Properties predicted by machine learning (not first-principles results).

Formula, Functional, Remark, Electron barrier [eV]
P63/mmc Dy(0001) on Pca21 ZrO2(210), ML-r2SCAN+rVV10 with HSE06 band edges, this method failed a lab check; 4f levels left out, 0.83
RuB2(001) [Pmmn] deposited on Bi2Te3(0001) [R-3m], ML-r2SCAN+rVV10 with HSE06 band edges, this method failed a lab check, -0.80
W2B(001) [I4/mcm] deposited on C(110) [Fd-3m], ML-r2SCAN+rVV10 with HSE06 band edges, this method failed a lab check, 4.29
Pnma Fe3C(110) on P42/mnm MnO2(100), ML-r2SCAN+rVV10 with HSE06 band edges, this method failed a lab check, 0.30
Pt2Si3(0001) [P6_3/mmc] deposited on ZnS(0001)A [P6_3mc] [4H polytype], ML-r2SCAN+rVV10 with HSE06 band edges, this method failed a lab check, 1.70
"Nb3Te(110) [Pm-3n] deposited on MoS2(0001) [P6_3/mmc], coincidence cell 2", ML-r2SCAN+rVV10 with HSE06 band edges, this method failed a lab check, 0.57
Sr3SnO(111) [Pm-3m] deposited on AlGaAs2(100) [P-4m2] [zincblende (110)], ML-r2SCAN+rVV10 with HSE06 band edges, this method failed a lab check, 0.91
Fm-3m Au(110) on Pnma WO3(100), ML-r2SCAN+rVV10 with HSE06 band edges, this method failed a lab check, 0.00
Fm-3m Pt(110) on Fm-3m MgO(100), ML-r2SCAN+rVV10 with HSE06 band edges, this method failed a lab check, 3.84
Ta4AlC3(0001) [P6_3/mmc] deposited on BeTe(110) [F-43m], ML-r2SCAN+rVV10 with HSE06 band edges, this method failed a lab check, 0.94
"Pm-3m Ti3InN(100) on P21/c HfO2(111), fit 2", ML-r2SCAN+rVV10 with HSE06 band edges, this method failed a lab check, 1.20
Ta(110) [Im-3m] deposited on La2Si2O7(001) [P2_1/c], ML-r2SCAN+rVV10 with HSE06 band edges, this method failed a lab check, 2.60
Ti3SiC2(10-12) [P6_3/mmc] deposited on InSe(0001) [P-6m2], ML-r2SCAN+rVV10 with HSE06 band edges, this method failed a lab check, 0.49
Fm-3m Cu(111) on P4/nmm LaOBr(001), ML-r2SCAN+rVV10 with HSE06 band edges, this method failed a lab check, 1.42
NbN(100) [Fm-3m] deposited on CaMoO4(001) [I4_1/a], ML-r2SCAN+rVV10 with HSE06 band edges, this method failed a lab check, 0.39
TaAs2(20-1) [C2/m] deposited on GaSb(110) [F-43m], ML-r2SCAN+rVV10 with HSE06 band edges, this method failed a lab check, 0.37
YH2(111) [Fm-3m] deposited on AlAs(110) [F-43m], ML-r2SCAN+rVV10 with HSE06 band edges, this method failed a lab check, 0.63
ScS(100) [Fm-3m] deposited on AgAlTe2(110) [I-42d], ML-r2SCAN+rVV10 with HSE06 band edges, this method failed a lab check, 0.96
Pnma IrGe(001) on P63/mmc SrCuAs(0001), ML-r2SCAN+rVV10 with HSE06 band edges, this method failed a lab check, 0.77
ZrH2(101) [I4/mmm] deposited on Cu3NbSe4(100) [P-43m], ML-r2SCAN+rVV10 with HSE06 band edges, this method failed a lab check, 0.61
I4/mcm Fe2B(101) on R-3m CdCl2(0001), ML-r2SCAN+rVV10 with HSE06 band edges, this method failed a lab check, 0.17
AuZn(111) [Pm-3m] deposited on BaSiO3(001) [P2_12_12_1], ML-r2SCAN+rVV10 with HSE06 band edges, this method failed a lab check, 2.37
Ti3Al(0001) [P6_3/mmc] deposited on CaB2O4(001) [Pbcn], ML-r2SCAN+rVV10 with HSE06 band edges, this method failed a lab check, 2.11
TiAlN2(001) [P4/mmm] [rock salt (100)] deposited on CuI(110) [F-43m], ML-r2SCAN+rVV10 with HSE06 band edges, this method failed a lab check, 0.95